A fitted model's guesses for known or invented materials:

Calculations on the (210) orthorhombic CaCu2ZrO4 surface (Pbcm) with ML-r²SCAN yield a γ_surf of 0.9 J m-2.

Calculations on a neutral vacant P site (Vac_P) in tetragonal Fe2NiP (I-4) (P-rich) with ML-r2SCAN+rVV10 yield a formation energy E_f of 2.7 eV.